| Formula | Symmetry | Theory | Modulus of rigidity [GPa] |
|---|---|---|---|
| NaZn2GaO4 | I-42m | ML-DFT (r2SCAN) | 37.0 |